Machine-learning estimates.

Task: estimate the ML-DFT-r2SCAN result for Mn6V2Zn3Ga(110) surface (I4mm, #107).
Answer: surface energy γ 1.67 J/m2

Q: What does ML-DFT-r2SCAN give for Ta2Ni2InGa(100) surface (P-4m2, #115)?
A: The surface energy γ is 2.35 J/m2.